Approximate values from a learned model for materials that may not exist (not calculations)

amorphous germanium-arsenic-tellurium-selenium (41 at.% Ge, 8 at.% As, 29 at.% Te and 22 at.% Se) / ML-DFT-HSE06 (remark: a learned potential made the glass) / estimated gap without tail states 1.45 eV
yttrium oxyselenide in C2, monoclinic, Se vacancy / ML-DD-RSH-CAM (remark: further charges may be stable) / transition level above valence band (+1/0) 3.01 eV
Sr2PdGe4Si3 in P-4m2, tetragonal / ML-DFT-r2SCAN / plasma frequency 4.74 eV
Pm-3m HfRu(110) on I-42d CuInSe2(110) / ML-r2SCAN+rVV10 (remark: this method failed a lab check) / work of separation 2.32 J/m²